Machine-learning estimates, not calculations

1. anatase TiO2 [I41/amd], Al on Ti's site next to Ba on Ti's site: estimated HSE06 hybrid DFT E_b (positive = bound) for Fermi energy at the conduction band edge 0.14 eV
2. ZnO, Lu dopant on a Zn site adjacent to an Ag dopant on a Zn site: estimated HSE06 hybrid DFT E_b (positive = bound) for Ag_Zn (q = -1) + Lu_Zn (q = +1) -> (Ag_Zn–Lu_Zn) (q = 0) 0.55 eV
3. low quartz (SiO2), Y dopant on a Si site adjacent to a C dopant on a Si site: surrogate HSE06 hybrid DFT E_b (positive = bound) for C_Si (q = 0) + Y_Si (q = +1) -> (C_Si–Y_Si) (q = +1) 1.72 eV
4. orthorhombic HfO2 [Pca21, orthorhombic], Ti dopant on a Hf site adjacent to a Se dopant on an O site: surrogate HSE06 hybrid DFT E_b (positive = bound) for Se_O (q = +2) + Ti_Hf (q = 0) -> (Se_O–Ti_Hf) (q = +2) 1.01 eV
5. monoclinic InGaZnO4 [P2/m, monoclinic], Sn dopant on a Zn site adjacent to Ga on the Zn site, ordered alloy: ML-predicted HSE06 hybrid DFT E_b (positive = bound) for Ga_Zn (q = +1) + Sn_Zn (q = +1) -> (Ga_Zn–Sn_Zn) (q = +2) -0.38 eV
6. AlN, N self-interstitial adjacent to an I dopant on a N site: ML-HSE06 hybrid DFT E_b (positive = bound) for I_N (q = 0) + N_i (q = -1) -> (I_N–N_i) (q = -1) 2.45 eV
7. sinoite (Si2N2O), F dopant on a N site adjacent to a B dopant on a Si site: ML-estimated HSE06 hybrid DFT E_b (positive = bound) for B_Si (q = -1) + F_N (q = 0) -> (B_Si–F_N) (q = -1) 0.73 eV
8. h-BN, S dopant on a N site adjacent to a Cl dopant on a N site: estimated HSE06 hybrid DFT E_b (positive = bound) for Fermi energy at the valence band edge -1.78 eV
9. β-Si3N4, N vacancy adjacent to a Te dopant on a N site: ML-estimated HSE06 hybrid DFT E_b (positive = bound) for Fermi energy at the conduction band edge 1.69 eV
10. monoclinic ZrO2 [P21/c, monoclinic], Ni interstitial adjacent to an Al dopant on a Zr site: ML-HSE06 hybrid DFT E_b (positive = bound) for Al_Zr (q = 0) + Ni_i (q = +3) -> (Al_Zr–Ni_i) (q = +3) 1.23 eV
11. beta-Ga2O3 [C2/m, monoclinic], Ga vacancy adjacent to a Cd dopant on a Ga site: estimated HSE06 hybrid DFT E_b (positive = bound) for Cd_Ga (q = -1) + V_Ga (q = -2) -> (Cd_Ga–V_Ga) (q = -3) -0.37 eV
12. GaAs, Na interstitial adjacent to a B dopant on a Ga site: ML-predicted HSE06 hybrid DFT E_b (positive = bound) for Fermi energy at the conduction band edge -0.09 eV
13. wurtzite GaN [P63mc], O on N's site next to interstitial Be: estimated HSE06 hybrid DFT E_b (positive = bound) for O_N (q = +1) + Be_i (q = +2) + 2 e⁻ -> (O_N–Be_i) (q = +1) 0.04 eV
14. corundum (Al2O3), Sc dopant on an Al site adjacent to a Li dopant on an Al site: surrogate HSE06 hybrid DFT E_b (positive = bound) for neutral defects 0.48 eV
15. zinc-blende ZnSe [F-43m], Zr on Zn's site next to interstitial F: estimated HSE06 hybrid DFT E_b (positive = bound) for Zr_Zn (q = +1) + F_i (q = -1) -> (Zr_Zn–F_i) (q = 0) 0.71 eV
16. Ge, substitutional Sn adjacent to substitutional Mn: ML-predicted HSE06 hybrid DFT E_b (positive = bound) for Mn_Ge (q = 0) + Sn_Ge (q = 0) -> (Mn_Ge–Sn_Ge) (q = 0) 0.12 eV
17. cubic BAs [F-43m, cubic], O interstitial adjacent to a Mn interstitial: ML-predicted HSE06 hybrid DFT E_b (positive = bound) for neutral defects 0.49 eV
18. cubic diamond (C), substitutional Be adjacent to substitutional Be: surrogate HSE06 hybrid DFT E_b (positive = bound) for Be_C (q = -1) + Be_C (q = -1) -> (Be_C–Be_C) (q = -2) 1.24 eV
19. argutite (GeO2), Zr dopant on a Ge site adjacent to a C dopant on an O site: ML-predicted HSE06 hybrid DFT E_b (positive = bound) for C_O (q = +6) + Zr_Ge (q = 0) -> (C_O–Zr_Ge) (q = +6) 0.24 eV
20. 4H-SiC [P63mc, hexagonal], P dopant on a C site adjacent to a Mo dopant on a C site: ML-predicted HSE06 hybrid DFT E_b (positive = bound) for Mo_C (q = 0) + P_C (q = +1) -> (Mo_C–P_C) (q = +1) -0.01 eV
21. 2H-WSe2 [P63/mmc, hexagonal], N interstitial adjacent to a H interstitial: ML-estimated HSE06 hybrid DFT E_b (positive = bound) for H_i (q = +1) + N_i (q = -1) -> (H_i–N_i) (q = 0) 1.85 eV
22. GaP, Zr dopant on a Ga site adjacent to a Te dopant on a P site: ML-HSE06 hybrid DFT E_b (positive = bound) for neutral defects 0.89 eV
23. CaF2 [Fm-3m], As on F's site next to Se on F's site: surrogate HSE06 hybrid DFT E_b (positive = bound) for As_F (q = +1) + Se_F (q = +1) -> (As_F–Se_F) (q = +2) 3.16 eV
24. 2H-WS2 [P63/mmc], Mg on W's site next to Re on W's site: ML-HSE06 hybrid DFT E_b (positive = bound) for Mg_W (q = -2) + Re_W (q = +1) -> (Mg_W–Re_W) (q = -1) 1.13 eV